# Learned estimates of DFT results

compound & symmetry & case & method & remark & result \\
\hline
CsTa3O8 (cesium tantalum oxide) & Cmcm & (010) face & an ML model of the study of adsorption in HSE06 (starting from r2SCAN's structures) & - & OH adsorption energy (HSE06) 2.7 eV \\
Zr$_2$Sc$_2$Nb$_4$GaSi$_4$C & Cmmm & - & ML-r2SCAN & - & bulk elastic modulus 157 GPa \\
Ga$_2$Cu$_2$BTe$_3$Pd$_7$ & P6$_3$/mmc & - & ML-r2SCAN & - & bulk elastic modulus 107 GPa \\
(0001)-oriented KTaWO$_6$ surface & P$\bar{6}$c2 & - & ML-r2SCAN+rVV10 & - & ionization potential (IP) 5.6 eV \\
Fm-3m Co2MnSi(111) on Pnma LaYO3(100) & - & - & ML-r2SCAN+rVV10 with HSE06 band edges & this method failed a lab check & electron injection barrier 2.5 eV \\
Ca$_2$GeI$_6$ & P$\bar{3}$1m & - & ML-r2SCAN+rVV10 & - & conduction-band effective mass 0.9 m_0 \\
BaAgTeF & P4/nmm & - & ML-HSE06 & - & estimated electronic band gap 2.5 eV \\
Mg$_3$V$_2$O$_8$ & R$\bar{3}$m & Vac$_{\mathrm{O}}$ & ML-DD-RSH-CAM & further charges may be stable & ε(+/0) − E$_v$ 4.8 eV \\
Hf$_2$CoP & P2$_1$/m & - & ML-r2SCAN & - & ΔE$_f$ -0.9 eV/atom \\
amorphous La56Hf44 oxynitride with 21% N & - & - & ML-r2SCAN+rVV10 & a learned potential made the glass & modulus of elasticity in tension 98 GPa \\
dimolybdenum nitride/aluminum arsenide (001) Schottky contact & - & - & ML-r2SCAN with HSE06 band edges & this method failed a lab check & electron injection barrier 1.0 eV \\
W2Mo3S14 & C2 & - & ML-HSE06 & - & ΔE$_f$ -0.7 eV/atom \\
amorphous germanium-antimony-tellurium (17 at.% Ge, 15 at.% Sb and 68 at.% Te) & - & - & ML-r2SCAN with HSE06's shift & a learned potential made the glass; this method failed a lab check & estimated optical band gap E$_g$ from the Tauc plot 0.5 eV \\
amorphous La83Si17 oxide & - & - & ML-r2SCAN & a learned potential made the glass & ΔE$_f$ -3.5 eV/atom \\
amorphous tin-arsenic-tellurium (39 at.% Sn, 9 at.% As and 52 at.% Te) & - & - & ML-r2SCAN+rVV10 & a learned potential made the glass & modulus of elasticity in tension 25 GPa \\
a-Ta$_{20.6}$La$_{11.1}$O$_{68.3}$ & - & - & ML-r2SCAN+rVV10 & a learned potential made the glass & modulus of elasticity in tension 85 GPa \\
Ti3Mn & I4/mmm & (110) surface & ML-r2SCAN & - & γ$_{surf}$ 2.0 J/m² \\
CuAl$_3$P$_2$Se$_2$ & P$\bar{4}$m2 & S$_{\mathrm{P}}$, in the growth that favours it most & ML-r2SCAN with HSE06 band edges & further charges may be stable & E$_{form}$ (E$_F$ at midgap) 0.8 eV \\
Tl2MoI6 & Fm-3m & (210) surface & ML-r2SCAN+rVV10 & - & γ$_{surf}$ 0.2 J/m² \\
Ba$_2$InAsTe$_2$ & Pnma & temperature: 300 & ML-r2SCAN+rVV10 & - & average LTC at 300 K excluding isotope scattering, from r2SCAN Boltzmann transport calculations 1.2 W/(m K) \\
(041)-oriented TaThP surface & Cmcm & - & ML-r2SCAN & - & γ$_{surf}$ 1.7 J/m² \\
LaAuSi$_3$ & I4mm & - & ML-r2SCAN & - & G 41 GPa \\
Ba2RhTaO6 & I4/m & Ti on Ta's site, in the growth that favours it most & ML-r2SCAN with HSE06 band edges & further charges may be stable & E$_{form}$ (E$_F$ at midgap) -0.4 eV \\
Pd$_3$TeO$_4$Se$_2$ & P4$_2$mc & - & ML-r2SCAN+rVV10 & - & estimated electronic band gap 0.0 eV \\
Mg$_6$Bi$_2$AsN & Fm$\bar{3}$m & - & ML-HSE06 & - & estimated electronic band gap 0.9 eV \\
Zr$_6$Pt$_{16}$Si$_7$ & Fm$\bar{3}$m & - & ML-r2SCAN & - & bulk resistivity at room temperature 87 μΩ-cm \\
CaLi$_2$Ta$_2$O$_7$ & P$\bar{1}$ & - & ML-r2SCAN & without LO-TO splitting & highest phonon wavenumber at q = 0 (without LO–TO splitting) 884 1/cm \\
LaAl$_4$Pd$_{14}$ & I4/mmm & - & ML-PBEsol & - & bulk resistivity at room temperature 16 μΩ-cm \\
potassium telluride (111) (Fm$\bar{3}$m)/indium phosphide (110) (F$\bar{4}$3m) & - & - & ML-r2SCAN+rVV10 with HSE06 band edges & - & valence band offset (K$_2$Te relative to InP) 0.0 eV \\
amorphous Bi56Ga25S19 oxide & - & - & ML-r2SCAN+rVV10 & a learned potential made the glass & modulus of elasticity in tension 49 GPa \\
Nb(110) on Y2SiO5(001) (X2 oxyorthosilicate structure) & - & - & ML-r2SCAN+rVV10 & this method failed a lab check & work of separation W$_{sep}$ 1.4 J/m² \\
CsLiCdTe$_2$ & Cccm & - & ML-r2SCAN and r2SCAN+rVV10 & - & static dielectric constant 9 \\